Estimated by a model fitted to DFT

## zincite (ZnO), C_O substitution next to La on the Zn site
ML-HSE06 results
remark: shallow levels aren't counted
+1/0 charge-state transition energy above the VBM: 1.38 eV